None of the values below was calculated or measured; each is a machine-learned estimate of what the named method would yield. Some random noise has been added.

Method: ML-HSE; property: pairing energy (isolated defects minus complex) for neutral defects; structure: Ge on La's site next to Sb on Al's site in rhombohedral LaAlO3 (R-3c); value: 1.8 eV.
ML-r²SCAN predicts the segregation energy (best interface site versus semiconductor bulk, negative values favour pile-up) for substitutional antimony at the interface of Mo on SiGe(110) (remark: an idealized interface) to be -0.7 eV.
Note that the ML-HSE pair binding energy (> 0 is attractive) for neutral defects for the F–Be complex (F_Si–Be_Ge) in zinc-blende Si0.5Ge0.5 (No. 216, chemically ordered alloy) is 1.88 eV.
For a system consisting of niobium in an interstitial position paired with platinum in an interstitial position in alpha-quartz silica (P3₂21), the ML-HSE E_bind (energy released on pairing) for neutral pair from neutral constituents is 2.70 eV.
In ML-r²SCAN, the dopant segregation energy associated with a single lithium interstitial at the interface of Pb on Si(100) (remark: an idealized interface) is -0.8 eV.
The ML-HSE number for the pair binding energy (neutral charge states, negative if unbound) of one niobium atom in place of a host W atom adjacent to the Hf_W substitutional defect in ML WS₂ is 0.73 eV.
For one oxygen atom in an interstitial position at the interface that Si(110) forms with Mo₃Ga (remark: an idealized interface), the energy of segregation (dopant at the optimal interface site minus dopant in the semiconductor) at the ML-r²SCAN level of theory is -0.33 eV.
In the ML-HSE description of the NSe2V complex in diamond-cubic Ge (remark: all defects neutral), the cumulative binding energy is 6.3 eV.
When rock salt-structured NbC(110) covered first with fluorine at 4.0 atoms per nm² and then with Au(111) (remark: not checked against measurements) is treated with ML-r²SCAN, the relaxed interfacial work of separation is 1.3 J/m2.
For the best-site segregation energy (interface minus semiconductor interior) for a single nitrogen atom replacing Si sitting between the YSe (relaxed from COD 1538958) film and the Si(100) surface (remark: an idealized interface), the ML-r²SCAN value is -1.7 eV.
Method: ML-r²SCAN; property: segregation energy (energy change on moving the dopant from inside the semiconductor to its most stable interface site); structure: interstitial zinc at the interface of a-SrO on SiGe(100) (remark: an idealized interface; a learned potential made the glass); value: -1.6 eV.
